Task: estimate the ML-r2SCAN+rVV10 with HSE06 band edges result for Nb2Se(100) on Zr3GeO8(101) (remark: this method failed a lab check).
Answer: n-type Schottky barrier height 1.51 eV